Output of a DFT surrogate for known or invented materials (not simulated directly)

Formula, Symmetry, Case, Theory, Remark, Transition level above valence band (0/-1) [eV]
ordered Mg0.5Cd0.5Se, Pna21, Cu_Mg, ML-r2SCAN+rVV10 with HSE06 band edges, further charges may be stable, 1.39
BaIn2O4, P21/c, N_O, ML-HSE06 hybrid DFT, further charges may be stable, 1.61
Nd2W2O9, P21/c, Nd vacancy, ML-r2SCAN with HSE06 band edges, further charges may be stable; 4f levels left out, 1.55
MgCd2ZnSe4, I-4, Li_Mg, ML-HSE06 hybrid DFT, further charges may be stable, 0.24
β-NaFeO2-type lithium indium sulfide, -, S_In, ML-r2SCAN+rVV10 with HSE06 band edges, further charges may be stable, 1.75
Ca5Si2N6, C2/m, Zn_Ca, ML-DD-RSH-CAM, further charges may be stable, 3.63
Sr2BiV3O11, P-1, W_V, ML-r2SCAN with HSE06 band edges, further charges may be stable, 3.93
scandium oxysulphide, P63/mmc, Mg_Sc, ML-r2SCAN with HSE06 band edges, further charges may be stable, 0.14
SrClF, P4/nmm, F vacancy, ML-HSE06 hybrid DFT, further charges may be stable, 6.90
Ag2SbInTe4, I-4, Si on Sb's site, ML-DD-RSH-CAM, further charges may be stable, 0.18
tristrontium tungstate, R-3, H_i, ML-DD-RSH-CAM, further charges may be stable, 5.52
Ag2BeGeSe4, I-4, Ge on Se's site, ML-HSE06 hybrid DFT, further charges may be stable, 1.20
Be2Sn2As3P, C2, N on As's site, ML-HSE06 hybrid DFT, further charges may be stable, 1.15
hafnium orthosilicate, I41/a, Si_Hf, ML-r2SCAN with HSE06 band edges, further charges may be stable, 4.88
germanium monotelluride, F-43m, Al_Te, ML-DD-RSH-CAM, further charges may be stable, 0.06
Ca3Al2P4, C2/c, Al_Ca, ML-HSE06 hybrid DFT, further charges may be stable, 1.60